Calculated results with some random noise added

4H-SiC (space group P63mc), nearest-neighbour pair of C at a site normally held by Si and one F atom in place of a host C atom
functional: approximate HSE06
fixed-charge binding energy for C_Si(0) + F_C(+3) → C_Si–F_C(+3): 1.76 eV

diamond, Si on C's site next to interstitial C
functional: approximate HSE06
binding energy (positive if they attract) (Fermi level at mid-gap): 1.13 eV

β-Ga2O3, Sn substituting for Ga paired with substitutional Zn on the Ga sublattice
functional: approximate HSE06
neutral complex dissociation energy: 3.37 eV

zinc-blende CdTe, As_Te-V_Cd pair
functional: approximate HSE06
remark: As_Te–v_Cd can rearrange into a lower defect
pair binding energy at total charge -2: 0.07 eV

wurtzite AlN, Hf on the Al site next to a Mg_Al substitution
functional: approximate HSE06
binding energy of the complex formed via Hf_Al(+1) + Mg_Al(-1) → Hf_Al–Mg_Al(0): 0.73 eV

Hf0.5Zr0.5O2 in hafnia's polar orthorhombic form, with Hf and Zr in alternate (001) planes, one Sc atom in place of a host Hf atom with the H_i defect as its nearest neighbour
functional: approximate HSE06
association energy for Sc_Hf(-1) + H_i(+1) → Sc_Hf–H_i(0): 0.61 eV

zinc-blende InP (space group F-43m), Zn on In's site next to a vacancy of In
functional: approximate HSE06
remark: Zn_In–v_In can rearrange into a lower defect; v_In can rearrange into a lower defect
fixed-charge binding energy (q = -3): -0.55 eV

silicon, N at a site normally held by Si with a single Ni interstitial as its nearest neighbour
functional: approximate HSE06
remark: the host may rearrange around N_Si–Ni_i(-1)
binding energy (positive if they attract) (Fermi level at the conduction band's bottom): 0.74 eV

m-ZrO2, nearest-neighbor pair of nitrogen at an oxygen site and substitutional gallium on the zirconium sublattice
functional: approximate HSE06
Fermi-level-dependent binding energy at the conduction band's bottom: -0.32 eV

polar orthorhombic HfO2, magnesium atom occupying a hafnium site paired with a missing oxygen atom
functional: approximate HSE06
binding energy associated with Mg_Hf(-2) + v_O(-2) → Mg_Hf–v_O(-4): -0.4 eV

bixbyite In2O3, In vacancy beside Hf at an In site
functional: approximate HSE06
charge-conserving binding energy for Hf_In(+1) + v_In(-3) → Hf_In–v_In(-2): 1.25 eV

molybdenite (MoS2) (space group P63/mmc), O_S-W_Mo complex
functional: approximate HSE06
binding energy in the neutral charge state: 0.18 eV

wurtzite GaN, Ca_Ga-Mn_Ga complex
functional: approximate HSE06
binding energy (positive if they attract) (Ca_Ga(-1) + Mn_Ga(-1) → Ca_Ga–Mn_Ga(-2)): -0.76 eV

beta-Si3N4 (space group P63/m), Mg at a Si site paired with substitutional Ti on the Si sublattice
functional: approximate HSE06
remark: the host may rearrange around Mg_Si–Ti_Si(+1)
binding energy (positive if they attract) (Fermi level at the valence band's top): 0.92 eV

HfSiO4 (space group I41/amd), Ti on the Hf sublattice and a single N atom replacing O side by side
functional: approximate HSE06
stabilization energy of the pair in N_O(+3) + Ti_Hf(0) → N_O–Ti_Hf(+3): 1.67 eV

rutile SnO2, N on O's site next to a vacancy of O
functional: approximate HSE06
reaction energy gain for N_O(0) + v_O(+2) → N_O–v_O(+2): 0.28 eV

α-quartz SiO2 (space group P3221), complex of the Si vacancy and a Li_i interstitial
functional: approximate HSE06
remark: the atom fills the vacancy; v_Si–Li_i(-3) may not be converged; v_Si(-4) may not be converged
binding energy (positive if they attract) (v_Si(-4) + Li_i(+1) → v_Si–Li_i(-3)): 5.72 eV

zircon, ZrSiO4, Y at a Zr site next to a vacant O site
functional: approximate HSE06
energy lowering upon pairing, Y_Zr(-1) + v_O(+2) → Y_Zr–v_O(+1): 0.74 eV

zinc-blende ZnS (space group F-43m), sulfur vacancy beside substitutional sodium on the zinc sublattice
functional: approximate HSE06
binding energy (positive if they attract) (Na_Zn(-1) + v_S(0) → Na_Zn–v_S(-1)): 1.08 eV

bixbyite Sc2O3, nearest-neighbour configuration of a single Al atom replacing Sc and Mg at a site normally held by Sc
functional: approximate HSE06
remark: the host may rearrange around Al_Sc–Mg_Sc(+2); the host may rearrange around Mg_Sc(+1)
binding energy at E_F = the host's own trapped hole's level: 0.18 eV

InGaZnO4 (space group P2/m), W_In-H_i pair, an ordered alloy
functional: approximate HSE06
pair binding energy at total charge +3: -0.02 eV

α-Al2O3, Ga_Al substitution beside substitutional Cl on the O sublattice
functional: approximate HSE06
energy gain upon Cl_O(+1) + Ga_Al(0) → Cl_O–Ga_Al(+1): -0.06 eV

rutile GeO2 (space group P42/mnm), complex of one Si atom in place of a host Ge atom and the F_O substitutional defect at nearest-neighbour separation
functional: approximate HSE06
reaction energy gain for F_O(+1) + Si_Ge(0) → F_O–Si_Ge(+1): 0.46 eV

alpha-Ge, first-neighbour pair formed by the P_Ge substitutional defect and the H_i defect
functional: approximate HSE06
neutral complex dissociation energy: 1.16 eV

bulk 2H-WS2, niobium substituting for tungsten paired with a vacant sulfur site
functional: approximate HSE06
complex binding energy for total charge -1: 0.02 eV

zinc-blende GaP, Mg-on-Ga substitution in the first coordination shell of one Zn atom in place of a host Ga atom
functional: approximate HSE06
neutral complex dissociation energy: 0.29 eV